Estimates, from a fitted model

# ML-estimated C11 [GPa]
CsZnF3: 81
AsS3F23: 9.7
RhN: 404
Pd0.1Ir0.9: 546
InClO: 119
Cu0.93Au0.07: 181
HPN2: 167
PO12: 22.9
PbMg0.2Nb0.8O3: 152
KNiBr3: 35.3
KZnCl3: 31.1
Mo0.57Hf0.43: 263
EuSn1.2Al1.8: 102
tetragonal HoNi2Ta2C (I4/mmm, no. 139): 293
Hf3Si: 224
MnAl2: 199